Neural-network predictions for known or invented materials (not first-principles results):

Q: What does ML-r2SCAN give for Ge4O10Ti (Immm, No. 71)?
A: The isochoric specific heat at 298 K is 0.519 J/(g K).

Task: estimate the ML-r2SCAN result for B4F2O6Sr (P-1, No. 2).
Answer: isochoric specific heat at 298 K 0.703 J/(g K)

Task: estimate the ML-r2SCAN result for Ag3NpO4 (Fmmm, No. 69).
Answer: isochoric specific heat at 298 K 0.278 J/(g K)

Q: What does ML-r2SCAN give for AcCsS2 (P6_3/mmc, No. 194)?
A: The isochoric specific heat at 298 K is 0.233 J/(g K).

Task: estimate the ML-r2SCAN result for As2LaRh3 (P6/mmm, No. 191).
Answer: isochoric specific heat at 298 K 0.242 J/(g K)

Task: estimate the ML-r2SCAN result for PtSn2 (Pnnm, No. 58).
Answer: isochoric specific heat at 298 K 0.168 J/(g K)

Q: What does ML-r2SCAN give for PdRh4Sn6 (P-6, No. 174)?
A: The isochoric specific heat at 298 K is 0.215 J/(g K).

Task: estimate the ML-r2SCAN+rVV10 result for CFNSSn (Pnma, No. 62).
Answer: isochoric specific heat at 298 K 0.509 J/(g K)

Task: estimate the ML-r2SCAN+rVV10 result for Cu2MnSe2SnTe2 (Fmm2, No. 42).
Answer: isochoric specific heat at 298 K 0.268 J/(g K)

Q: What does ML-r2SCAN give for NiO8V3 (P-1, No. 2)?
A: The isochoric specific heat at 298 K is 0.640 J/(g K).

Q: What does ML-r2SCAN give for BaAlSnH (P3m1)?
A: The isochoric specific heat at 298 K is 0.274 J/(g K).

Task: estimate the ML-r2SCAN+U result for CaO4Sr (P2/c, No. 13).
Answer: isochoric specific heat at 298 K 0.637 J/(g K)